Predictions of a model fitted to DFT for materials that may not exist

At the ML-DFT (r2SCAN) level, CaScAu (P4/nmm) shows an interband contribution to ε2 at 1.5 eV of 18.0.

According to ML-DFT (r2SCAN), BaNi9Sn2Sb6 (P63/mmc) has an interband contribution to ε2 at 1.5 eV of 21.4.

At the ML-r2SCAN+rVV10 level, La6Ge2STe3 (C2/m) shows an interband contribution to ε2 at 1.5 eV of 8.3.

At the ML-DFT (r2SCAN) level, Ca₄Rh₇Al₆ (Im3̄m) shows an interband contribution to ε2 at 1.5 eV of 22.0.

According to ML-DFT (r2SCAN), NbRh₄Mg₃ (P4/mmm) has an interband contribution to ε2 at 1.5 eV of 26.1.

According to ML-DFT (r2SCAN), Pd₃Nb₂ (Ibam) has an interband contribution to ε2 at 1.5 eV of 31.2.

At the ML-DFT (r2SCAN) level, Ba₂Pd₄InSb₃ (P4̄m2) shows an interband contribution to ε2 at 1.5 eV of 15.6.

According to ML-DFT (r2SCAN), YRh4P4 (P42/nmc) has an interband contribution to ε2 at 1.5 eV of 20.3.

According to ML-DFT (r2SCAN), Ni₃CuGa₂ (P4̄2m) has an interband contribution to ε2 at 1.5 eV of 18.9.

According to ML-DFT (r2SCAN), Sc₂Ir₂Ga (C2/c) has an interband contribution to ε2 at 1.5 eV of 22.1.

According to ML-DFT (r2SCAN), Ba₂Pt₆AlP (R3̄m) has an interband contribution to ε2 at 1.5 eV of 19.3.

At the ML-DFT (r2SCAN) level, La₄Be₃P₈Pt₄Rh (P4/nmm) shows an interband contribution to ε2 at 1.5 eV of 13.9.

At the ML-DFT (r2SCAN) level, Nb₅Ga₄Ru (P4/mmm) shows an interband contribution to ε2 at 1.5 eV of 28.4.

According to ML-DFT (r2SCAN), Zr₅Au₄Al (P4/mmm) has an interband contribution to ε2 at 1.5 eV of 18.1.

At the ML-DFT (r2SCAN) level, La10MgVIn6 (P2/m) shows an interband contribution to ε2 at 1.5 eV of 28.8.

According to ML-DFT (r2SCAN), Rh₄GaSi₃ (Pm) has an interband contribution to ε2 at 1.5 eV of 9.4.

At the ML-DFT (r2SCAN) level, Zr₁₀Nb₂Sn₃Ir₇ (Cm) shows an interband contribution to ε2 at 1.5 eV of 26.2.

At the ML-DFT (r2SCAN) level, Nb₄Li₂N (Fd3̄m) shows an interband contribution to ε2 at 1.5 eV of 30.3.

According to ML-DFT (r2SCAN), Sr₈Fe₃Ni₉ (Cmce) has an interband contribution to ε2 at 1.5 eV of 19.3.

At the ML-DFT (r2SCAN) level, NiZnCuGa (Pmmm) shows an interband contribution to ε2 at 1.5 eV of 6.19.

According to ML-DFT (r2SCAN), Ni₂TiSb (P6₃/mmc) has an interband contribution to ε2 at 1.5 eV of 24.8.

At the ML-DFT (r2SCAN) level, Be₇Cd₇CoBi (R3m) shows an interband contribution to ε2 at 1.5 eV of 38.0.

At the ML-DFT (r2SCAN) level, LaY2Hf12Ru15 (Pm) shows an interband contribution to ε2 at 1.5 eV of 25.8.

According to ML-DFT (r2SCAN), Ba₂Ge₃Si (Imm2) has an interband contribution to ε2 at 1.5 eV of 12.9.